Ni(111) on B-ended ZrB2(0001) (aluminium diboride structure)
functional: ML-r2SCAN+rVV10
remark: this method failed a lab check
separation work: 5.27 J m-2

Pd(001) bonded to Ti2N(110) (anti-rutile structure)
functional: ML-r2SCAN+rVV10
remark: this method failed a lab check
separation work: 4.47 J m-2

RuAl(110) on HfC(001) (rock salt structure)
functional: ML-r2SCAN+rVV10
remark: this method failed a lab check
separation work: 3.04 J m-2

CuZn(110) bonded to GeO2(110) (rutile structure)
functional: ML-r2SCAN+rVV10
remark: this method failed a lab check
separation work: 1.20 J m-2

Al3Sc(111) bonded to TaN-terminated TaN(10−11) (tungsten carbide structure)
functional: ML-r2SCAN+rVV10
remark: this method failed a lab check
separation work: 2.75 J m-2

Ga(010) on GeO2(110) (rutile structure)
functional: ML-r2SCAN+rVV10
remark: this method failed a lab check
separation work: 1.31 J m-2

TiN(001) on BaO-ended BaZrO3(001) (cubic perovskite structure)
functional: ML-r2SCAN+rVV10
remark: this method failed a lab check
separation work: 0.66 J m-2

Cu3Au(111) on CaTiO3(100) (orthorhombic perovskite structure)
functional: ML-r2SCAN+rVV10
remark: this method failed a lab check
separation work: 0.87 J m-2

Mo(110) bonded to YTaO4(010) (M′-fergusonite structure)
functional: ML-r2SCAN+rVV10
remark: this method failed a lab check
separation work: 1.37 J m-2

Bi(0001) bonded to LaPO4(001) (monazite structure)
functional: ML-r2SCAN+rVV10
remark: this method failed a lab check
separation work: 0.31 J m-2

CuAu(101) bonded to BeAl2O4(101) (olivine structure)
functional: ML-r2SCAN+rVV10
remark: this method failed a lab check
separation work: 0.99 J m-2

TiN(001) bonded to MoB(112) (α-MoB structure)
functional: ML-r2SCAN+rVV10
remark: this method failed a lab check
separation work: 2.22 J m-2

Al(111) bonded to Hf-terminated SrHfO3(101) (orthorhombic perovskite structure)
functional: ML-r2SCAN+rVV10
remark: this method failed a lab check
separation work: 1.24 J m-2

Pd(001) bonded to Ni2Si(210) (Co2Si structure)
functional: ML-r2SCAN+rVV10
remark: this method failed a lab check
separation work: 4.04 J m-2

Ni(111) bonded to WB(110) (α-MoB structure)
functional: ML-r2SCAN+rVV10
remark: this method failed a lab check
separation work: 4.30 J m-2

RuAl(110) on Nb-ended Nb2AlC(0001) (211 MAX structure)
functional: ML-r2SCAN+rVV10
remark: this method failed a lab check
separation work: 5.19 J m-2

Hf(0001) bonded to VC(001) (rock salt structure)
functional: ML-r2SCAN+rVV10
remark: this method failed a lab check
separation work: 3.96 J m-2

Re(0001) bonded to YOF(0001) (rhombohedral oxyfluoride structure)
functional: ML-r2SCAN+rVV10
remark: this method failed a lab check
separation work: 0.56 J m-2

Au(001) bonded to SnO(001) (litharge structure)
functional: ML-r2SCAN+rVV10
remark: this method failed a lab check
separation work: 1.24 J m-2

Ca(111) bonded to SrMoO4(001) (scheelite structure)
functional: ML-r2SCAN+rVV10
remark: this method failed a lab check
separation work: 1.38 J m-2

TiN(001) bonded to ScPO4(100) (zircon structure)
functional: ML-r2SCAN+rVV10
remark: this method failed a lab check
separation work: 0.69 J m-2

CoAl(110) on NiGe(210) (MnP structure)
functional: ML-r2SCAN+rVV10
remark: this method failed a lab check
separation work: 2.77 J m-2

Ir(111) on B-ended Mo2B(001) (CuAl2 structure)
functional: ML-r2SCAN+rVV10
remark: this method failed a lab check
separation work: 4.99 J m-2

Be(0001) bonded to La2SiO5(100) (X1 oxyorthosilicate structure)
functional: ML-r2SCAN+rVV10
remark: this method failed a lab check
separation work: 0.94 J m-2

Al3Sc(111) on MgAl2O4(001) (spinel structure)
functional: ML-r2SCAN+rVV10
remark: this method failed a lab check
separation work: 0.65 J m-2

Cu3Au(111) bonded to LiF(110) (rock salt structure)
functional: ML-r2SCAN+rVV10
remark: this method failed a lab check
separation work: 0.54 J m-2

Re(0001) on WO3(−101) (monoclinic tungsten trioxide structure)
functional: ML-r2SCAN+rVV10
remark: this method failed a lab check
separation work: 1.07 J m-2

Ni(111) bonded to PtSi(111) (MnP structure)
functional: ML-r2SCAN+rVV10
remark: this method failed a lab check
separation work: 3.47 J m-2

Os(0001) bonded to MgAl2O4(001) (spinel structure)
functional: ML-r2SCAN+rVV10
remark: this method failed a lab check
separation work: 0.87 J m-2

Co(0001) bonded to Zr-terminated Zr2SnC(0001) (211 MAX structure)
functional: ML-r2SCAN+rVV10
remark: this method failed a lab check
separation work: 4.47 J m-2

Pd(001) bonded to VSi-terminated V3Si(001) (A15 structure)
functional: ML-r2SCAN+rVV10
remark: this method failed a lab check
separation work: 5.01 J m-2

Fe(110) bonded to B-terminated W2B(001) (CuAl2 structure)
functional: ML-r2SCAN+rVV10
remark: this method failed a lab check
separation work: 4.90 J m-2